Estimates, from a fitted model

For each compound: ML-estimated formation enthalpy [eV/atom]; ML-estimated Debye temperature [K]; ML-estimated volume per atom [Å³ per atom]; ML-estimated volume modulus [GPa]
Cd2O3, -0.94 323 13.12 123
Mg3PbC4N8, -0.41 393 12.52 82
Ni2Sr, -0.09 250 17.09 83
chromium diarsenide, -0.22 431 16.08 121
Hg2Cs4P3C3Cl11, -1.02 122 30.8 10.3
PtCoAgS4, -0.38 268 17.83 89
Co5CrO8, -1.46 462 10.49 144
KLuO2, -3.08 391 15.29 91
CaBaGe [Pnma], -0.66 223 33.4 32.3
ErTb2NaO5, -3.48 389 13.97 119
Al2GeO5 [Pnnm], -2.93 721 11.11 143
MnSc2O4, -3.40 576 12.14 172
SCl4, -0.30 151 28.2 7.4
Pd6ErSi6, -0.68 363 14.99 163
Hg3BrO, -0.38 114 24.1 35.5
Al0.47Y0.53N, -1.69 550 13.07 148
Be3P2, -0.49 751 12.79 98
Ga3Zr5, -0.59 337 20.2 108
Ni2Al, -0.49 439 11.57 172
SnH2S2, -0.23 178 19.21 12.2
Fe2Ca3Se2Cl20, -1.35 187 27.0 15.2
MgNa3, 0.05 188 34.6 10.1
Lu2K4Se3O10, -2.18 288 16.58 45.3
MoFe2PHO7, -1.92 427 11.14 88